Surrogate-model predictions

Calculations on the Cu (111) [Fm3̄m]/MgPSe₃ (0001) [R3̄] interface with estimated r²SCAN+rVV10 (remark: this method failed a lab check: work of separation) yield a work of separation of 0.5 J/m².
Calculations on the Tl (101̄1) [P6₃/mmc]/PtSn (101̄0) [P6₃/mmc] interface with estimated r²SCAN+rVV10 yield a work of separation of 1.33 J/m².
With estimated r²SCAN+rVV10, we obtain for Fd-3m YPt2(110) on Pm-3m NdZn(110) a work of separation of 3.06 J/m².
With estimated r²SCAN+rVV10, we obtain for the B₁₃C₂ (011̄2) [R3̄m]/SrCl₂ (111) [Fm3̄m] interface (remark: this method failed a lab check: work of separation) a work of separation of 0.87 J/m².
With estimated r²SCAN+rVV10, we obtain for the NbTe₄ (100) [P4/mcc]/TiSi₂ (001) [Cmcm] interface a work of separation of 0.8 J/m².
Calculations on Pbcm CaNb2O4(100) on P63/mmc InGaO3(11-20) with estimated r²SCAN+rVV10 yield a work of separation of 1.73 J/m².
With estimated r²SCAN+rVV10, we obtain for the Mo₂N (001) [I4₁/amd]/Ta₃B₂ (110) [P4/mbm] interface a work of separation of 4.44 J/m².
Calculations on the MoO₂ (101) [P4₂/mnm]/LaBO₃ (011) [Pnma] interface with estimated r²SCAN+rVV10 (remark: this method failed a lab check: work of separation) yield a work of separation of 1.39 J/m².
With estimated r²SCAN+rVV10, we obtain for Pmmn TaNi3(010) on Pm-3m BaSnO3(110) (remark: this method failed a lab check: work of separation) a work of separation of 3.02 J/m².
With estimated r²SCAN+rVV10, we obtain for the MoO₂ (101) [P4₂/mnm]/CaMgC₂O₆ (101̄1) [R3̄] interface (remark: this method failed a lab check: work of separation) a work of separation of 1.09 J/m².
Calculations on the SrUO₄ (011̄2) [R3̄m]/BaF₂ (111) [Fm3̄m] interface with estimated r²SCAN+rVV10 yield a work of separation of 0.49 J/m².
Calculations on the TaP (101) [I4₁md]/NiSb (101̄0) [P6₃/mmc] interface with estimated r²SCAN+rVV10 yield a work of separation of 1.58 J/m².
With estimated r²SCAN+rVV10, we obtain for the CuSbS₂ (001) [Pnma]/SiSe₂ (110) [Ibam] interface a work of separation of 0.22 J/m².
With estimated r²SCAN+rVV10, we obtain for the ZrPtGe (100) [Pnma]/W (111) [Im3̄m] interface a work of separation of 4.17 J/m².
Calculations on Fd-3m ZrMo2(111) on I4/mmm WSi2(001) with estimated r²SCAN+rVV10 yield a work of separation of 4.8 J/m².
Calculations on P63/mcm Zr5Si3(10-10) on P63/mmc Ta2GaC(0001) with estimated r²SCAN+rVV10 yield a work of separation of 4.68 J/m².
With estimated r²SCAN+rVV10, we obtain for the SrPd₅ (101̄0) [P6/mmm]/Be (0001) [P6₃/mmc] interface a work of separation of 3.64 J/m².
Calculations on Fm-3m HgF2(111) on I-42m Ag2BaGeS4(100) with estimated r²SCAN+rVV10 yield a work of separation of 1.26 J/m².
With estimated r²SCAN+rVV10, we obtain for the Ni (100) [Fm3̄m]/TiTe₂ (0001) [P3̄m1] interface a work of separation of 1.69 J/m².
With estimated r²SCAN+rVV10, we obtain for the HfH₂ (101) [I4/mmm]/SrHfO₃ (010) [Pnma] interface (remark: this method failed a lab check: work of separation) a work of separation of 1.54 J/m².
With estimated r²SCAN+rVV10, we obtain for the Pt (100) [Fm3̄m]/InS (100) [Pnnm] interface (remark: this method failed a lab check: work of separation) a work of separation of 1.82 J/m².
Calculations on the Ta₂GaC (0001) [P6₃/mmc]/ZnSe (111)A [F4̄3m] interface with estimated r²SCAN+rVV10 (remark: this method failed a lab check: work of separation) yield a work of separation of 2.17 J/m².
With estimated r²SCAN+rVV10, we obtain for F-43m AlSb(111)A on R-3m Cs2O(0001) a work of separation of 0.35 J/m².
Calculations on the Nb₂C (100) [Pnma]/MgWO₄ (010) [P2/c] interface with estimated r²SCAN+rVV10 (remark: this method failed a lab check: work of separation) yield a work of separation of 2.08 J/m².
Calculations on the Al (100) [Fm3̄m]/Zr₅Al₃C (0001) [P6₃/mcm] interface with estimated r²SCAN+rVV10 yield a work of separation of 2.86 J/m².
With estimated r²SCAN+rVV10, we obtain for the MnSb (101̄0) [P6₃/mmc]/PtS (101) [P4₂/mmc] interface (remark: this method failed a lab check: work of separation) a work of separation of 1.33 J/m².
With estimated r²SCAN+rVV10, we obtain for Au (111) on top of HfSi (111) (FeB type) (remark: this method has passed no lab check, and failed one on pairs that react) a work of separation of 2.78 J/m².
Calculations on the NdSb (100) [Fm3̄m]/YSi₂ (001) [I4₁/amd] interface with estimated r²SCAN+rVV10 yield a work of separation of 1.15 J/m².
Calculations on I4/mcm Cr5B3(112) on P4/mmm NbIr(101) with estimated r²SCAN+rVV10 yield a work of separation of 5.12 J/m².
Calculations on the Ti (0001) [P6₃/mmc]/ScNbO₄ (110) [P2/c] interface with estimated r²SCAN+rVV10 (remark: this method failed a lab check: work of separation) yield a work of separation of 2.77 J/m².
With estimated r²SCAN+rVV10, we obtain for Pd (001) on top of Sr-terminated SrZrO₃ (010) (orthorhombic perovskite type) (remark: this method failed a lab check: a work of adhesion's change between two substrates) a work of separation of 1.3 J/m².
Calculations on the La₂SiO₅ (100) [P2₁/c]/La₂Hf₂O₇ (110) [Fd3̄m] interface with estimated r²SCAN+rVV10 yield a work of separation of 0.97 J/m².